# Surrogate-model predictions for known or invented materials

ML-HSE06 run on MoAu5P4 [Cmc21, no. 36] finished: estimated band gap = 0.00 eV
ML-r2SCAN+rVV10 run on Bi4Te3S3 [P3c1] finished: formation energy = -0.35 eV/atom
an ML model of a dielectric-dependent hybrid + SOC run on PbHf0.25Sn0.75O3/SrZrO3 on NaTa0.25Sb0.75O3(001) (remark: this method failed a lab check) finished: hole barrier from the first layer into the second = 1.04 eV
ML-r2SCAN+rVV10 run on Fr3RbTe2 [P-4m2, no. 115] finished: shear modulus = 3.99 GPa
ML-r2SCAN+rVV10 run on KFeMnO5 [P21/c, no. 14], (120) facet finished: ionization energy = 5.92 eV
ML-HSE06 run on BiY3S6 [P21/m, no. 11], (001) facet, from the bulk band edges finished: ionization energy = 5.88 eV
ML-r2SCAN+rVV10 run on interface between Rh(001) and ZnO(11−20) (remark: this method failed a lab check) finished: work of separation = 1.94 J/m²
ML-r2SCAN+rVV10 run on BaMnSe3 [C2/c, no. 15] finished: estimated band gap = 0.00 eV
ML-r2SCAN+rVV10 run on film of NaYS2(10-14) on AgInSe2(101) (remark: this method failed a lab check) finished: work of separation = 0.46 J/m²
ML-r2SCAN run on LaSi [P21/c] finished: bulk modulus = 66 GPa
ML-r2SCAN run on ErClO4 [I41/a, no. 88] (remark: without LO-TO splitting) finished: highest zone-center phonon frequency = 940 cm-1
ML-HSE06 run on CsFe(HPO4)F2 [C2221], (510) surface, from the bulk band edges finished: ionization energy = 8.01 eV
ML-r2SCAN run on Ca2Mg3CdNiS7 [R-3m, no. 166], (10-14) facet finished: surface energy = 0.51 J/m2
ML-r2SCAN+rVV10 run on P6422 TaSi2(10-10) on F-43m BP(110) (remark: this method failed a lab check) finished: work of separation = 2.55 J/m²
ML-r2SCAN+rVV10 with HSE06 band edges run on Pnma YF3(010) on Fm-3m LiF(100) finished: valence offset (film less substrate) = -0.35 eV
ML-r2SCAN run on Re3Ba on amorphous Al2O3 (remark: a learned potential made the glass) finished: unrelaxed work of separation = 1.68 J/m²
ML-r2SCAN run on Re [P63/mmc], dilute Cu solute finished: heat of solution from its element = 0.74 eV
ML-r2SCAN run on Sr3NiTi8F40 [Cm, no. 8], (011) facet finished: surface energy = 0.24 J/m2
ML-r2SCAN run on ScCo12B6 [R-3m, no. 166] finished: mean linear thermal expansion at 300 K = 9.3 ppm/K
ML-r2SCAN+rVV10 with HSE06 band edges run on Y2SiO5(10-1)/hexagonal BN(0001) interface finished: valence offset (film less substrate) = -1.26 eV
ML-r2SCAN run on Cs2FeSe2 [Ibam] finished: mean electron effective mass = 4.8 m_e
ML-r2SCAN run on melt-quenched amorphous Si–La–O (31.4 at.% Si, 2.4 at.% La and 66.3 at.% O) (remark: a learned potential made the glass) finished: formation energy = -2.98 eV/atom
ML-r2SCAN run on MgBi2Te4 [C2/m, no. 12], temperature: 300 finished: mean lattice thermal conductivity with one isotope of each element at 300 K by the Boltzmann equation in r2SCAN = 1.01 W/(m K)
ML-HSE06 run on BP7O10N6 [P1, no. 1], P self-interstitial (remark: further charges may be stable) finished: transition level above valence band (0/-1) = 3.87 eV